Surrogate-model predictions

wurtzite beryllium monoxide, Sᵢ diffusion, q = -2; estimated HSE06; migration barrier: 2.33 eV
zinc-blende GaAs (F-43m), Sc on Ga's site next to Si on As's site; estimated HSE06; Eb (energy released on pairing) for neutral pair from neutral constituents: 0.04 eV
rutile germanium(IV) oxide, Ba atom occupying a Ge lattice site complexed with Cu at an interstitial site; ML-estimated HSE06; Eb (energy released on pairing) for (Ba_{Ge}–Cuᵢ)′ formed from Ba_{Ge}′′ + Cuᵢ•: 1.24 eV
diamond cubic elemental silicon, K at an interstitial site complexed with vanadium at an interstitial site; surrogate HSE06; Eb (energy released on pairing) for (Kᵢ–vanadiumᵢ)× formed from Kᵢ• + vanadiumᵢ× + e⁻: 0.5 eV
diamond (carbon), Co at an interstitial site complexed with Ni at an interstitial site; ML-predicted HSE06 (remark: shallow levels aren't counted); (2+/1+) thermodynamic transition level above the valence band edge: 0.67 eV
BAs (F-43m), Ta migration by the vacancy mechanism, zinc-blende, on B's site, paired with a vacancy of B, charge 0; surrogate r2SCAN; migration barrier: 3.89 eV
beta-Ga2O3 (C2/m), Cd on Ga's site next to interstitial Be; estimated HSE06; Eb (energy released on pairing) for neutral pair from neutral constituents: 4.2 eV
monoclinic hafnium(IV) oxide, W atom occupying a Hf lattice site complexed with Be at an interstitial site; estimated HSE06; Eb (energy released on pairing) for (W_{Hf}–Beᵢ)′′′ formed from W_{Hf}′ + Beᵢ′′: 1.05 eV
monoclinic zirconium(IV) oxide, Hf atom occupying a Zr lattice site complexed with Fe at an interstitial site; ML-HSE06; Eb (energy released on pairing) for Fermi level at the host's own trapped hole's level: 0.02 eV
α-SnO (P4/nmm), Sr on Sn's site next to interstitial H; estimated HSE06; Eb (energy released on pairing) for (Sr_{Sn}–Hᵢ)• formed from Sr_{Sn}× + Hᵢ•: 0.21 eV
tetragonal strontium titanium trioxide (I4/mcm), Si atom occupying a Ti lattice site complexed with a Zn atom occupying a Sr lattice site; estimated HSE06; Eb (energy released on pairing) for EF at midgap: 0.05 eV
AlN (P63mc), Mn migration by the interstitial mechanism, wurtzite, charge +3; estimated r2SCAN; migration barrier: 2.22 eV
hexagonal lanthanum sesquioxide (P3̄m1), F atom occupying an O lattice site complexed with a Lu atom occupying a La lattice site; ML-predicted HSE06; Eb (energy released on pairing) for neutral pair from neutral constituents: 0.09 eV
zinc-blende SiGe (F-43m), interstitial Co next to interstitial Na, an ordered alloy; ML-estimated HSE06; Eb (energy released on pairing) for (Coᵢ–Naᵢ)× formed from Coᵢ× + Naᵢ• + e⁻: 0.23 eV
red copper oxide (Pn3̄m), Cl atom occupying an O lattice site complexed with a P atom occupying an O lattice site; ML-HSE06 (remark: shallow levels aren't counted); (1+/0) thermodynamic transition level above the valence band edge: 0.34 eV
cubic boron nitride, Be atom occupying a B lattice site complexed with O at an interstitial site; ML-estimated HSE06; Eb (energy released on pairing) for EF at the CBM: -0.83 eV
zinc-blende GaP (F-43m), Lu on Ga's site next to a vacancy of P; ML-HSE06 (remark: shallow levels aren't counted); (2−/3−) thermodynamic transition level above the valence band edge: 2.12 eV
wurtzite gallium mononitride (P6₃mc), Si atom occupying a Ga lattice site complexed with Li at an interstitial site; estimated HSE06; Eb (energy released on pairing) for (Si_{Ga}–Liᵢ)•• formed from Si_{Ga}• + Liᵢ•: -0.5 eV
rutile TiO2 (P42/mnm), interstitial Cl next to interstitial F; ML-HSE06; Eb (energy released on pairing) for (Clᵢ–Fᵢ)′ formed from Clᵢ× + Fᵢ′: 0.25 eV
4H-carborundum (P6₃mc), Al atom occupying a Si lattice site complexed with a Be atom occupying a C lattice site; estimated HSE06; Eb (energy released on pairing) for (Al_{Si}–Be_{C})′′′ formed from Al_{Si}′ + Be_{C}′′: -1.71 eV
hcp cobalt metal, diffusion of the Sr_{Co}-Va_{Co} complex; ML-estimated r2SCAN; migration barrier: 1.45 eV
zinc-blende cadmium(II) telluride, Sbᵢ diffusion, q = +1; estimated r2SCAN; migration barrier: 0.56 eV
ZnSe (F-43m), Nb migration by the interstitial mechanism, zinc-blende, charge +3; ML-predicted HSE06; migration barrier: 1.43 eV
MgO (Fm-3m), Mn on Mg's site next to Zr on Mg's site; surrogate HSE06 (remark: shallow levels aren't counted); (0/1−) thermodynamic transition level above the valence band edge: 5.94 eV
indium gallium zinc oxide (P2/m), Li atom occupying an In lattice site complexed with a W atom occupying an In lattice site, ordered alloy phase; surrogate HSE06 (remark: shallow levels aren't counted); (2+/1+) thermodynamic transition level below the conduction band edge: 2.81 eV
corundum aluminum(III) oxide, Mnᵢ diffusion, q = 0; ML-r2SCAN; migration barrier: 2.33 eV
bulk 2H-moly disulfide, Oᵢ diffusion, q = 0; estimated r2SCAN; migration barrier: 1.36 eV
HfSiO4 (I41/amd), S on O's site next to Si on Hf's site; surrogate HSE06; Eb (energy released on pairing) for neutral pair from neutral constituents: 1.61 eV
orthorhombic disilicon dinitride oxide, Pᵢ diffusion, q = +3; ML-estimated r2SCAN; migration barrier: 1.37 eV
HfZrO4 (Pc), Lu on Zr's site next to Mn on Zr's site, an ordered alloy; ML-predicted HSE06; Eb (energy released on pairing) for Fermi level at the host's own trapped hole's level: -0.03 eV
bixbyite diindium trioxide (Ia3̄), C atom occupying an O lattice site complexed with the In self-interstitial; ML-HSE06; Eb (energy released on pairing) for EF at midgap: -3.16 eV
fluorite calcium difluoride, F self-interstitial complexed with Li at an interstitial site; ML-predicted HSE06; Eb (energy released on pairing) for neutral pair from neutral constituents: 7.89 eV